Neural-network predictions for real and hypothetical materials (not calculations)

crystal, space group, theory, remark, result
Fe₂S (iron sulfide), P42₁2, ML-DFT-r2SCAN, -, energy of formation -0.18 eV per atom
MgMn3Ge9Ir2O24, R-3, ML-r2SCAN+U, -, energy of formation -1.81 eV per atom
Na₄SnGe₂S₆, C2, ML-DFT-r2SCAN, -, mean lattice thermal conductivity with one isotope of each element at 300 K by the Boltzmann equation in r2SCAN 0.82 W/(m K)
Rb₂AgF₅ (rubidium silver fluoride), P4/mmm, ML-DFT-HSE06, -, electronic permittivity 2.50
MnSiF6, P21/c, ML-r2SCAN+U, -, mean electron mass 0.60 electron masses
tetragonal SrNb₄O₆(001) contact on cubic LiAlSi(110), -, ML-r2SCAN+rVV10 with HSE06 band edges, this method failed a lab check, electron barrier 0.22 eV
ZrRu₃O (zirconium ruthenium oxide), Pm3̄m, ML-DFT-PBEsol, -, shear modulus 139 GPa
La₂Ti₃VO₁₀ (lanthanum titanium vanadium oxide), C222, ML-DFT-HSE06, -, predicted band gap 1.02 eV
Ge22H24N2O8, P-1, ML-r2SCAN+rVV10, -, predicted band gap 1.51 eV
GaN(0001̄) covered by TaSi₂, -, ML-DFT-r2SCAN, -, interface energy 1.77 J/m²
Pb(111) bonded to VB(101), -, ML-r2SCAN+rVV10, this method failed a lab check, work of separation 1.82 J/m²
amorphous Al₂₁.₄Si₁₃.₁Ta₃O₅₅.₆N₆.₉, -, ML-DFT-HSE06, a learned potential made the glass, predicted gap with tail states 4.53 eV